# A fitted model's guesses for possibly hypothetical materials (not calculations)

We ran ML-r²SCAN on TeIn15C8 (space group P3m1) and found that its heat of formation is 0.04 eV atom⁻¹.

We ran ML-r²SCAN on FrCdIBr₂ (space group P4/mmm, #123) and found that its heat of formation is -1.34 eV atom⁻¹.

When hafnium cobalt silicide (HfCo₆Si₆) (space group P6/mmm, #191) is calculated with ML-r²SCAN, the heat of formation is -0.46 eV atom⁻¹.

When cobalt iridium oxide (Co₂IrO₅) (space group Cmc2₁, #36) is calculated with ML-r2SCANh, the heat of formation is -1.07 eV atom⁻¹.